Machine-learned estimates follow: all values approximate what the named method would give, and none is a calculation or measurement. Some random noise has been added.

In ML-estimated r2SCAN, the segregation energy (dopant energy at the best interface site minus that inside the semiconductor) associated with a single Mo interstitial at the interface of Cu on Si(110) (remark: an idealized interface) is about -1.7 eV.
In this work, the Eb for neutral defects (> 0 is attractive) for interstitial Li next to interstitial Ru in zinc-blende SiGe (F-43m, an ordered alloy) at the ML-estimated HSE06 level is 0.7 eV.
In the ML-estimated HSE06 description of the Ca–Pt complex ($\mathrm{Ca_{B}}$–$\mathrm{Pt_{i}}$) in cubic BAs, the association energy for neutral pair from neutral constituents (energy cost of separating the pair) is 3.4 eV.
The ML-estimated r2SCAN functional places the segregation energy (energy change on moving the dopant from inside the semiconductor to its most stable interface site) for a single Se atom replacing Si at the boundary between Si(111) and a film of Yb3Ge5 (remark: an idealized interface) at about -1.7 eV.
Based on ML-estimated HSE06, the Eb (energy cost of separating the pair) for neutral pair from neutral constituents for the Ru-Sr pair (RuW–SrW) in 2H-Se2W is estimated at about 1.1 eV.
